Machine-learning estimates, not calculations

- hexagonal La2O3, complex of C at an interstitial site and interstitial O at nearest-neighbour separation: ML-predicted HSE06 (remark: shallow levels aren't counted) transition level above valence band (-2/-4) 3.93 eV
- HfZrO4 [Pc], first-neighbour pair formed by one P atom in place of a host Hf atom and an empty Hf lattice site, an ordered alloy: estimated HSE06 (remark: shallow levels aren't counted) ε(-3/-5) referenced to the valence band edge 4.96 eV
- monoclinic HfO2 [P21/c], V_Hf vacancy paired with a Mn_i interstitial: estimated HSE06 (remark: shallow levels aren't counted) ε(-2/-3) − E_V 4 eV
- β-Ga2O3 [C2/m], Be_Ga-Mo_Ga pair: ML-predicted HSE06 (remark: shallow levels aren't counted) transition level above valence band (+1/0) 2.48 eV